ML-r2SCAN and HSE06 gives Cu1 O3 Sn1 (P-1) a static dielectric constant ε_0 of 10.7.

ML-r2SCAN with HSE06 band edges predicts that Li incorporated on the Be sublattice in As3 Be2 Ge2 P1 (C2) (in the growth environment that most promotes this defect) (remark: further charges may be stable) has a formation energy with the Fermi level at midgap of 0.78 eV.

ML-r2SCAN+rVV10 predicts that lanthanum(001) on a ruthenium diboride-type ruthenium diboride (110) substrate (remark: this method failed a lab check) has a work of interfacial separation per unit area of 3.44 J m⁻².

ML-r2SCAN with HSE06 band edges gives a La vacancy defect in La2 N3 O1 Ta1 (Immm) (remark: further charges may be stable) a (+/0) defect level above the top of the valence band of 0.39 eV.

ML-hybrid DFT (HSE06) gives the (001) surface of RbFeS2 (Immm) (from the bulk band edges) an IP of 4.83 eV.

ML-hybrid DFT (HSE06) predicts that a (001)-oriented surface of Ca2 Li1 Se4 Y1 (P2/m) (from the bulk band edges) has an IP of 4.87 eV.

ML-r2SCAN with HSE06 band edges gives F vacancy in SrMgF4 (Cmc21) (in the growth that favours it most) (remark: further charges may be stable) a formation energy with the Fermi level at midgap of -1.93 eV.

ML-r2SCAN+rVV10 with HSE06 band edges gives the Fe3Al2Si4(010)/lead sulfide (100) interface (remark: this method failed a lab check) an electron barrier height of -0.17 eV.